Rough figures, taken from calculations and perturbed at random.

Approximate r²SCAN | the In–In complex (In_{Ge}–In_{Ge}) in diamond-cubic germanium | E(d = 5.68 Å) − E(nearest pair) for q = -2 (lowest found) | -0.6 eV
For Ru3Ti in contact with alumina (remark: a learned potential made the glass), approximate r²SCAN gives the rigid work of separation as 2.42 J/m^2.
We consider Cd0.25Mg0.75Se/Cd0.8125Mg0.1875S on InP(001), for which the approximate HSE06 + SOC conduction band step from Cd0.25Mg0.75Se to Cd0.8125Mg0.1875S is -0.36 eV.
The Ec − ε(1+/0) for the As–vacancy complex (As_{Si}–V_{Si}) in 4H-silicon carbide (P6_3mc) (remark: As_Si–v_Si(+1) can rearrange into a lower defect; As_Si–v_Si(0) can rearrange into a lower defect; As_Si–v_Si can rearrange into a lower defect), according to approximate HSE, is about 2.10 eV.
If approximate r²SCAN is used for interstitial fluorine at the interface of Si0.5Ge0.5 grown on (110)-oriented silicon (1.19×10¹⁴ atoms/cm²) (remark: the alloy is an ordered stand-in), the resulting E_seg (from bulk Si) is about 0.0 eV.
We report the approximate r²SCAN vacancy formation energy for diffusion of Nb-site Pd via Nb vacancies in cubic Nb (niobium metal) (Im-3m, bcc) as 2.57 eV.
For a hexagonal holmium(10-10) contact on tetragonal Ga2AsP(001) [zincblende (100)] (remark: this method failed a lab check: a barrier's change between two metals on one substrate; 4f levels left out), the Schottky barrier to the valence band expected from approximate r²SCAN+rVV10 with HSE06 band edges is 1.08 eV.
Checked the approximate HSE association energy (positive = bound) for neutral defects for the B–Be complex (B_{Ga}–Be_{i}) in wurtzite gallium(III) nitride and got 1.6 eV.
